Surrogate-model predictions

compound; system; method; remark; ε(+1/0) − E_V [eV]
silicon; Be_i defect and Te substituting for Si side by side; surrogate HSE06; shallow levels aren't counted; 0.97